Properties predicted by machine learning for materials that may not exist (not calculations).

Within ML-r²SCAN, InGaMoO<sub>6</sub> [P321] is found to have a bulk modulus of 183 GPa.
Zn5OS4 [P-4m2] was studied in ML-r²SCAN+rVV10, where its bulk modulus equals 92 GPa.
Within ML-r²SCAN, NiCuAu<sub>2</sub> [P4/mmm] is found to have a bulk modulus of 169 GPa.
RaBe<sub>3</sub>O<sub>4</sub> [P-62c] was studied in ML-r²SCAN, where its bulk modulus equals 138 GPa.
Within ML-r²SCAN, Sr<sub>3</sub>In<sub>2</sub>GeSi [Imm2] is found to have a bulk modulus of 41.7 GPa.
ZnNiSe<sub>2</sub> [Pmm2] was studied in ML-r²SCAN, where its bulk modulus equals 65 GPa.
Rb<sub>2</sub>Ta<sub>5</sub>C<sub>9</sub> [P4/mmm] was studied in ML-r²SCAN, where its bulk modulus equals 113 GPa.
Within ML-r²SCAN, Na<sub>4</sub>CaCr<sub>3</sub>O<sub>12</sub> [I-42d] is found to have a bulk modulus of 46.0 GPa.